Estimates, from a fitted model

For each compound: ML-estimated average volume per atom [Å³]; ML-estimated shear modulus [GPa]
TmMn$_2$Ge$_2$ = 17.07 53
Sr$_7$Co$_3$ = 39.3 6.8
Mg$_2$Mn$_3$Cu$_2$P$_4$O$_{16}$ = 11.27 48.4
Sr$_{2.1}$Ca$_{4.9}$BaPt$_2$O$_{12}$ = 13.93 56
BaCa2As2H4O10 (C2/m) = 12.05 32.4
BIBr$_2$F$_6$ = 19.37 5.5
La$_4$AsBrO$_8$ = 16.63 44.2
AsAuDy = 21.0 44.3
Mn$_2$VH$_5$O$_7$N = 9.98 21.1
CuC4Cl2O4 (C2) = 17.02 6.2
LiGa$_2$Au$_4$ = 16.27 23.0
CsTlMoO$_3$ = 20.9 15.2
ZrPd2Sn0.95Cu0.05 = 17.50 35.9
NaC$_6$H$_{12}$N$_2$ = 9.22 5.9
SnH$_{12}$Mn$_4$S$_2$Br$_4$O$_2$ = 16.18 11.1
NaAs$_4$HO$_6$ = 14.92 15.6
H$_8$C$_4$GeO$_2$Br$_2$ = 12.59 5.6
Ba4As3 = 35.0 18.0
P2Be3 = 12.79 75
Zr$_8$Y$_7$Ge$_{10}$ = 21.6 60
RbScSe$_3$O$_8$ = 16.45 17.5
LiAl$_2$Pd$_{0.95}$Ni$_{0.05}$ = 13.70 55
La$_{0.51}$Y$_{0.49}$FeAsO = 16.77 46.6
Bi$_2$B$_5$H$_7$Tl$_4$O$_{14}$ = 13.28 14.3
Cs$_{0.931}$Rb$_{0.019}$Ni$_{1.86}$Se$_2$ (I4/mmm) = 23.7 13.8
Y$_4$Rh$_2$O$_9$ = 12.99 66
Al3Ge2Ag3F20 = 12.62 23.5
Ba4SbAsO = 34.0 21.4
K$_4$Sn$_4$GeS$_{11}$ = 27.2 10.9
GdPdGa (P-62m) = 19.82 29.5
K$_2$Re$_3$C$_2$O$_5$N$_2$ = 16.09 33.5
AlCuCBr$_4$O = 28.1 5.1